Machine-learning estimates, not calculations

[ML-estimated r2SCAN+rVV10] NiSi2(110)/PrAlO3(10-14) (remark: this method failed a lab check: work of separation): work of separation = 1.24 J/m²
[ML-estimated r2SCAN+rVV10] Ni2B(101)/Ba3P4(010) (remark: this method failed a lab check: work of separation): work of separation = 1.95 J/m²
[ML-estimated r2SCAN+rVV10] cubic GeTe(111)/ZnAl2S4(111): work of separation = 0.91 J/m²
[ML-estimated r2SCAN+rVV10] TbZn(100)/La2O2Te(102) (remark: this method failed a lab check: work of separation): work of separation = 1.31 J/m²
[ML-estimated r2SCAN+rVV10] Ni2B(101)/Be(10-10): work of separation = 4.28 J/m²
[ML-estimated r2SCAN+rVV10] zircon-type HfSiO4(101)/Hf(0001) interface (remark: this method failed a lab check: a work of adhesion's change between two substrates): work of separation = 1.97 J/m²
[ML-estimated r2SCAN+rVV10] B-terminated aluminium diboride-type MgB2(0001)/Au(111) interface (remark: this method has passed no lab check, and failed one on pairs that react): work of separation = 2.88 J/m²
[ML-estimated r2SCAN+rVV10] SrMg2N2(0001)/MgF2(110): work of separation = 0.69 J/m²
[ML-estimated r2SCAN+rVV10] PtGe(011)/Au(110): work of separation = 2.11 J/m²
[ML-estimated r2SCAN+rVV10] ZrB12(100)/LuS(100): work of separation = 2.64 J/m²
[ML-estimated r2SCAN+rVV10] Pm-3m YMg(110) on Pmc21 InGaN2(100) [wurtzite (11-20)] (remark: this method failed a lab check: work of separation): work of separation = 2.63 J/m²
[ML-estimated r2SCAN+rVV10] TaB(001)/BaMg2Sb2(0001) (remark: this method failed a lab check: work of separation): work of separation = 2.17 J/m²